{"formula": "(110) GaLi₃P₂ surface", "sg": "Cmce, orthorhombic", "xc": "ML-DFT-r2SCAN", "ionization potential (IP) [eV]": 4.03}
{"formula": "Cu₃Ni", "sg": "C2/m, monoclinic", "xc": "ML-DFT-r2SCAN", "bulk resistivity at room temperature [μΩ-cm]": 2.70}
{"formula": "KCoF₃ (potassium cobalt fluoride)", "sg": "Pnma, orthorhombic", "xc": "ML-DFT-HSE06", "ε_∞": 2.23}
{"formula": "Ta2Ni on ZnO(10-10)", "xc": "ML-DFT-r2SCAN", "interfacial energy [J/m2]": -0.26}
{"formula": "La₂O₆Se", "sg": "C2/c, monoclinic", "xc": "ML-r2SCANh", "ε_∞": 3.61}
{"formula": "Te–Ta–O–N glass (29.2 at.% Te, 4.4 at.% Ta, 60.4 at.% O and 6 at.% N)", "xc": "ML-DFT-HSE06", "remark": "a learned potential made the glass", "estimated band gap E_g including band-tail states [eV]": 3.15}
{"formula": "BC:H glass (5 at.% B, 82 at.% C and 13 at.% H, density 2.076 g/cm³)", "xc": "ML-r2SCAN+rVV10", "remark": "a learned potential made the glass", "ΔE_form [eV/atom]": 0.44}
{"formula": "Se₄Zn₃", "sg": "C2/m, monoclinic", "xc": "ML-r2SCAN+rVV10", "enthalpy of formation [eV/atom]": -0.55}
{"formula": "cubic rubidium hexachlorotellurate (111) deposited on rhombohedral RbLuO₂(101̄1)", "xc": "ML-r2SCAN+rVV10 with HSE06 band edges", "valence band lineup (Rb₂TeCl₆ measured from RbLuO₂) [eV]": -0.98}
{"formula": "crystalline W₃Rh/a-Al₂O₃ gate stack", "xc": "ML-DFT-r2SCAN", "remark": "a learned potential made the glass; this method failed a lab check", "WF_eff [eV]": 4.53}
{"formula": "TiZn₃", "sg": "P6₃/m, hexagonal", "xc": "ML-DFT-PBEsol", "enthalpy of formation [eV/atom]": -0.17}
{"formula": "P₄S₁₀ (phosphorus pentasulfide)", "sg": "P6₃mc, hexagonal", "xc": "ML-r2SCAN+rVV10", "shear elastic modulus [GPa]": 5.3}
{"formula": "SnGeF8", "sg": "P-421m", "case": "F vacancy", "xc": "ML-DD-RSH-CAM", "remark": "further charges may be stable", "acceptor ionization energy (0/−) [eV]": 8.07}
{"formula": "Y16NbAlCo3Ru3", "sg": "P-3", "case": "(0001) surface", "xc": "ML-DFT-r2SCAN", "surface energy per unit area [J/m2]": 1.11}
{"formula": "orthorhombic lanthanum lutetium oxide (100) deposited on tetragonal magnesium tantalate (101)", "xc": "ML-r2SCAN+rVV10 with HSE06 band edges", "valence band lineup (LaLuO₃ measured from MgTa₂O₆) [eV]": 0.16}
{"formula": "DyFe₅P₃", "sg": "Pnma, orthorhombic", "xc": "ML-DFT-r2SCAN", "plasma frequency ω_p [eV]": 1.68}
{"formula": "Ir₁₂Mg₂Si₇", "sg": "P6̄, hexagonal", "xc": "ML-DFT-r2SCAN", "enthalpy of formation [eV/atom]": -0.63}
{"formula": "O₂₄P₆Sn₅Zn", "sg": "R3, rhombohedral", "xc": "ML-DFT-HSE06", "estimated bandgap energy [eV]": 4.78}
{"formula": "AlₓGa₁₋ₓAs (x = 0.5)/In₀.₁₂₅Al₀.₈₇₅P₀.₇₅Sb₀.₂₅, pseudomorphic on InP(001)", "xc": "ML-HSE06+SOC", "remark": "this method failed a lab check", "valence band lineup (Al₀.₅Ga₀.₅As measured from In₀.₁₂₅Al₀.₈₇₅P₀.₇₅Sb₀.₂₅) [eV]": 0.10}
{"formula": "Li3DyAs2", "sg": "P-3m1", "case": "As vacancy, in the growth that favours it most", "xc": "ML-r2SCAN with HSE06 band edges", "remark": "further charges may be stable", "energy of defect formation with the Fermi level at the gap centre [eV]": 0.29}
{"formula": "Y7Al7VZn7S29", "sg": "P-1", "case": "(02-3) surface", "xc": "ML-r2SCAN+rVV10", "ionization potential (IP) [eV]": 4.64}
{"formula": "(131) B₂Ti₂Zr surface", "sg": "Cmmm, orthorhombic", "xc": "ML-DFT-r2SCAN", "work function Φ [eV]": 3.61}
{"formula": "Si–Y–Al–O–N glass (23.9 at.% Si, 11.4 at.% Y, 3.9 at.% Al, 40.7 at.% O and 20.1 at.% N)", "xc": "ML-DFT-r2SCAN", "remark": "a learned potential made the glass", "energy of formation per atom [eV/atom]": -2.53}
{"formula": "SSb₂Sr₄", "sg": "I4̄2d, tetragonal", "case": "vacancy on the Sb sublattice (V_Sb), in the growth that favours it most", "xc": "ML-r2SCAN+rVV10 with HSE06 band edges", "remark": "further charges may be stable", "energy of defect formation with the Fermi level at the gap centre [eV]": 0.48}
{"formula": "CaBe2(AsO4)2", "sg": "P-3c1", "case": "(01-12) surface", "xc": "ML-DFT-r2SCAN", "ionization potential (IP) [eV]": 7.64}
{"formula": "(112̄0) AuSi₂Zn₃ surface", "sg": "R3̄m, rhombohedral", "xc": "ML-DFT-r2SCAN", "surface energy per unit area [J/m2]": 0.69}
{"formula": "(100) GeIn₂Ti surface", "sg": "P2₁, monoclinic", "xc": "ML-DFT-r2SCAN", "surface energy per unit area [J/m2]": 0.71}
{"formula": "Ac2AsSe", "sg": "P4/mmm", "xc": "ML-DFT-r2SCAN", "Drude plasma frequency calculated with r2SCAN [eV]": 4.28}
{"formula": "SeS₂ (selenium disulfide)", "sg": "P6₃mc, hexagonal", "xc": "ML-r2SCAN+rVV10", "enthalpy of formation [eV/atom]": 0.21}
{"formula": "amorphous As oxynitride with 7% N", "xc": "an ML model of a learned potential", "mass per unit volume [g/cm³]": 3.63}
{"formula": "Mn₁₄Mo₂₁Ti₃Zn₂", "sg": "P3m1, trigonal", "xc": "ML-DFT-r2SCAN", "orientation-averaged linear expansion coefficient α(300 K) [10⁻⁶/K]": 7.9}
{"formula": "body-centered cubic molybdenum", "case": "dilute Fe solute", "xc": "ML-DFT-r2SCAN", "enthalpy of solution from the pure element [eV]": 0.61}